A fitted model's guesses

We ran ML-r2SCAN meta-GGA on ordered Ta$_{0.8}$Nb$_{0.2}$C in R-3m and found that its bulk modulus K is 336 GPa.
When BiFe$_{3}$O$_{6}$ in P2/m is calculated with ML-r²SCAN+U, the bulk modulus K is 115 GPa.